Machine-learning estimates, not calculations

Within ML-HSE06, mobile interstitial Sb with charge +1 in GeO2 in P42/mnm (rutile) is found to have a migration barrier of 0.96 eV.

Pd interstitial in the +2 charge state in rhombohedral LaAlO3 was studied in surrogate r2SCAN, where its energy barrier for diffusion (excluding formation) equals 2.59 eV.

The +4 state of Te atom at an interstitial site in La2O3 in P-3m1 (hexagonal) was studied in surrogate r2SCAN, where its kinetic barrier to long-range diffusion equals 1.8 eV.

Diffusing S interstitials, q = +2 in SnO (tetragonal) was studied in ML-predicted HSE06, where its migration barrier equals 1.16 eV.

Within ML-predicted r2SCAN, the -5 state of Hf-site Y with an adjacent Hf vacancy in HfO2 (polar orthorhombic) is found to have an energy barrier for diffusion (excluding formation) of 2.87 eV.

Within ML-estimated r2SCAN, Ni hopping via vacancies in ZnS in F-43m (zinc-blende, on Zn's site, paired with a vacancy of Zn, charge -2) is found to have a migration barrier of 1.35 eV.

Tantalum migration by the interstitial mechanism in BAs in F-43m (zinc-blende, charge +2) was studied in surrogate r2SCAN, where its migration barrier equals 2.83 eV.

Vacancy-mediated Cl_O (V_O partner) in charge state +3 in ZrO2 in P42/nmc (tetragonal) was studied in surrogate r2SCAN, where its hopping barrier for long-range diffusion equals 1.41 eV.

Ru on interstitial sites [+2] in bulk 2H-WSe2 was studied in estimated r2SCAN, where its migration barrier equals 1.45 eV.

Within ML-r2SCAN, the 0 state of diffusing Re interstitials in SiGe, ordered as zinc blende (the real alloy is random) is found to have a migration barrier of 1.37 eV.

Within ML-r2SCAN, the +2 state of Te-site S with an adjacent Te vacancy in CdTe (zinc-blende) is found to have an energy barrier for diffusion (excluding formation) of 1.38 eV.

Interstitially diffusing Au in the +1 charge state in HfZrO4 (ordered ferroelectric) was studied in ML-predicted HSE06, where its migration enthalpy equals 1.24 eV.

Within estimated HSE06, Ti atom at an interstitial site in charge state +4 in In0.5Ga0.5As, with In and Ga in alternate (001) planes (the real alloy is mostly random) is found to have an energy barrier for diffusion (excluding formation) of 1.55 eV.

Within surrogate r2SCAN, interstitial ruthenium diffusion in BeO in P63mc (wurtzite, charge 0) is found to have an energy barrier for diffusion (excluding formation) of 1.04 eV.

Migration of interstitial phosphorus in Y2O3 in Ia-3 (bixbyite, charge +5) was studied in ML-HSE06, where its diffusion barrier equals 2.65 eV.

Within ML-estimated HSE06, Pd migration by the interstitial mechanism in AlAs in F-43m (zinc-blende, charge +2) is found to have an energy barrier for diffusion (excluding formation) of 0.7 eV.

Cl migration by the vacancy mechanism in NiSi2 in Fm-3m (fluorite-type, on Si's site, paired with a vacancy of Si) was studied in estimated r2SCAN, where its migration energy equals 1.64 eV.

Be substituting Sn and migrating via a Sn vacancy [-6] in SnO2 (rutile) was studied in surrogate HSE06, where its diffusion barrier equals 1.83 eV.

The +3 state of Fe_i in TiO2 (rutile) was studied in ML-estimated r2SCAN, where its migration barrier equals 1.05 eV.

Within ML-predicted r2SCAN, Ca migration by the vacancy mechanism in Sc2O3 in Ia-3 (bixbyite, on Sc's site, paired with a vacancy of Sc, charge -4) is found to have a hopping barrier for long-range diffusion of 2.52 eV.

Mg_Si bound to a nearest-neighbour Si vacancy [-1] in SiC (4H) was studied in ML-predicted r2SCAN, where its diffusion barrier equals 4.15 eV.

Migration of interstitial I in ZnSe in F-43m (zinc-blende, charge -1) was studied in ML-r2SCAN, where its hopping barrier for long-range diffusion equals 0.82 eV.

Interstitial vanadium diffusion in CaF2 in #225 (fluorite-type, singly positive) was studied in ML-estimated r2SCAN meta-GGA, where its migration barrier equals 1.48 eV.

Within estimated r2SCAN, diffusing Ru interstitials carrying total charge 0 in BN in F-43m (zinc-blende) is found to have a long-range migration barrier of 2.13 eV.